Estimates, from a fitted model

Columns: ML-estimated resistivity ρ [microhm-centimetres]; ML-estimated melting temperature T_m [K]; ML-estimated average atomic volume [Å³]; ML-estimated heat of formation [eV/atom]
Cr4InN3 | 120 1776 10.81 -0.45
tetragonal TaGeAs (P4/nmm) | 190 1820 16.74 -0.46
HoFe2Sn0.08Ge1.92 | 270 1601 16.43 -0.51
Zr2Te2P | 80 1727 24.5 -1.3
LiTi6Ag3Ge3C4 | 51 1710 13.61 -0.58
Dy(Sb3Ru)4 (Im-3) | 340 1385 23.2 -0.34
Li13Ge21Cu6 | 30 816 17.08 -0.22
Pd3Se4 | 120 998 20.2 -0.31
DyY13 | 90 1625 33.0 -0.08
Nd11Ag4In9 | 100 1285 27.1 -0.54
ScZnGe | 57 1549 17.71 -0.66
tetragonal SrFe1.5Co0.5As2 (I4/mmm) | 280 1525 18.83 -0.61
Tb3Cu3Si5Au | 36 1632 17.08 -0.67
Hf4Ti2O | 73 1897 17.99 -0.9
Ba2MgPb | 190 1117 38.5 -0.52
NiAu2 | 7.3 1302 14.87 0.03